A fitted model's guesses (not first-principles results):

When Sc3GaN (space group No. 63) is calculated with ML-DFT-PBEsol, the bulk modulus is 109 GPa.